Specification: ML-estimated band gap energy of LiNiP0.4As0.6O4, 4.2 eV